Properties predicted by machine learning for known or invented materials (not first-principles results).

Calculations on Sc6SnMoO in P-1 with ML-r2SCAN+rVV10 yield an estimated band gap of 0.00 eV.
Calculations on P-3m1 La2O3(01-11) on Pnma P2O5(100) with ML-r2SCAN+rVV10 with HSE06 band edges yield a valence offset (film less substrate) of 4.87 eV.
With ML-r2SCAN+rVV10, averaged at 300 K, we obtain for Al2Ba2Te5 in Pbca, No. 61 a mean hole mass of 1.28 mₑ.
Calculations on P-6m2 MoP(0001) on Pnma SnSe(100), fit 2 with ML-r2SCAN+rVV10 (remark: this method failed a lab check) yield a work of separation of 2.57 J/m².
Calculations on Y2Mo3O12 (yttrium molybdate) in P-42_1m, No. 113 (temp. 300 K) with ML-r²SCAN yield an isotopically pure lattice thermal conductivity of 1.21 W/(m K).
With ML-r²SCAN, we obtain for Hf3Ru on an a-HfO2 substrate (remark: a learned potential made the glass; this method failed a lab check) an effective work function of 3.49 eV.
Calculations on UIn2K2Se6 in C2/m, No. 12 with ML-HSE yield an estimated band gap of 1.91 eV.
With ML-r2SCAN+rVV10 with HSE06 band edges, we obtain for P-42m AgIn5Se8 (001) with a Fm-3m Pt (100) overlayer, fit 2 (remark: this method failed a lab check) an electron barrier of 0.42 eV.
With ML-r2SCAN+rVV10, we obtain for amorphous scandium-hydrogen (74 at.% Sc and 26 at.% H, density 2.074 g/cm³) (remark: a learned potential made the glass) a formation energy of -0.22 eV/atom.
With ML-r²SCAN, we obtain for a (001)-oriented Au6YCa2 surface in C2/m, No. 12 a work function of 3.83 eV.
Calculations on InScBa2Se6 in I4_1/amd, No. 141 with ML-r2SCAN+rVV10 yield a mean electron mass of 0.54 electron masses.
With ML-HSE, we obtain for amorphous Sb90Sr10 oxide (remark: a learned potential made the glass) an estimated gap with tail states of 3.48 eV.
Calculations on Np2PbRb2Se6 in C2/m, No. 12 with ML-r2SCAN+rVV10 yield a hole mass of 5.8 m_e.
With ML-r2SCAN0, we obtain for Sn3Ca2O8 in C2/m, No. 12 a static permittivity of 8.7.
With ML-r2SCAN+rVV10, we obtain for CaCs2GeCl6 in Fm-3m, No. 225 a bulk modulus of 30.1 GPa.
Calculations on Mg11Rh4In9 in Cmmm with ML-r²SCAN yield an estimated band gap of 0.00 eV.